β-(In<sub>x</sub>Ga<sub>1−x</sub>)<sub>2</sub>O<sub>3</sub> (x = 0.125)/β-Al<sub>x</sub>In<sub>1−x</sub>GaO<sub>3</sub> (x = 0.5) heterojunction grown on β-Al<sub>1.25</sub>In<sub>0.25</sub>Ga<sub>0.5</sub>O<sub>3</sub>(−201); an ML model of a dielectric-dependent hybrid + spin-orbit coupling (remark: this method failed a lab check); conduction band offset of the second layer with respect to the first layer: 0.14 eV
K0.5Na0.5Ta0.75Nb0.25O3/Ba0.5Pb0.5TiO3 on NdGaO3(001); an ML model of a dielectric-dependent hybrid + spin-orbit coupling (remark: this method failed a lab check); conduction band offset of the second layer with respect to the first layer: -0.06 eV
AgTa0.25Nb0.75O3/LaScO3 on CaHfO3(001); an ML model of a dielectric-dependent hybrid + spin-orbit coupling (remark: this method failed a lab check); conduction band offset of the second layer with respect to the first layer: 3.08 eV
β-In0.25Ga1.75O3/β-Al0.75Ga1.25O3 on β-Al1.5In0.5O3(−201); an ML model of a dielectric-dependent hybrid + spin-orbit coupling (remark: this method failed a lab check); conduction band offset of the second layer with respect to the first layer: 0.59 eV
BiIn<sub>x</sub>Sc<sub>1−x</sub>O<sub>3</sub> (x = 0.75)/strontium stannate heterojunction grown on PbHfO<sub>3</sub>(001); an ML model of a dielectric-dependent hybrid + spin-orbit coupling (remark: this method failed a lab check); conduction band offset of the second layer with respect to the first layer: -0.86 eV
NaTa<sub>x</sub>Sb<sub>1−x</sub>O<sub>3</sub> (x = 0.25)/SrHf<sub>x</sub>Ge<sub>1−x</sub>O<sub>3</sub> (x = 0.5) heterojunction grown on PbSnO<sub>3</sub>(001); an ML model of a dielectric-dependent hybrid + spin-orbit coupling (remark: this method failed a lab check); conduction band offset of the second layer with respect to the first layer: 3.28 eV
β-(Al<sub>x</sub>Ga<sub>1−x</sub>)<sub>2</sub>O<sub>3</sub> (x = 0.125)/β-Ga<sub>2</sub>O<sub>3</sub> heterojunction grown on β-Sc<sub>2</sub>O<sub>3</sub>(001); an ML model of a dielectric-dependent hybrid + spin-orbit coupling (remark: this method failed a lab check); conduction band offset of the second layer with respect to the first layer: -0.19 eV
β-Al1.5In0.5O3/β-Al0.25In0.5Ga1.25O3 on β-Al0.25In0.25Ga1.5O3(001); an ML model of a dielectric-dependent hybrid + spin-orbit coupling (remark: this method failed a lab check); conduction band offset of the second layer with respect to the first layer: -0.95 eV
β-Al<sub>x</sub>In<sub>1−x</sub>GaO<sub>3</sub> (x = 0.75)/β-(Al<sub>x</sub>In<sub>1−x</sub>)<sub>2</sub>O<sub>3</sub> (x = 0.75) heterojunction grown on β-Ga<sub>2</sub>O<sub>3</sub>(001); an ML model of a dielectric-dependent hybrid + spin-orbit coupling (remark: this method failed a lab check); conduction band offset of the second layer with respect to the first layer: 0.37 eV
lead titanate/PbSn<sub>x</sub>Ti<sub>1−x</sub>O<sub>3</sub> (x = 0.5) heterojunction grown on KTaO<sub>3</sub>(001); an ML model of a dielectric-dependent hybrid + spin-orbit coupling (remark: this method failed a lab check); conduction band offset of the second layer with respect to the first layer: 0.56 eV
β-Al0.75In0.25GaO3/β-Al1.5In0.5O3 on β-Al1.5In0.5O3(−201); an ML model of a dielectric-dependent hybrid + spin-orbit coupling (remark: this method failed a lab check); conduction band offset of the second layer with respect to the first layer: 0.51 eV
β-(Al<sub>x</sub>Ga<sub>1−x</sub>)<sub>2</sub>O<sub>3</sub> (x = 0.375)/β-AlGaO<sub>3</sub> heterojunction grown on β-Al<sub>1.25</sub>In<sub>0.5</sub>Ga<sub>0.25</sub>O<sub>3</sub>(−201); an ML model of a dielectric-dependent hybrid + spin-orbit coupling (remark: this method failed a lab check); conduction band offset of the second layer with respect to the first layer: 0.25 eV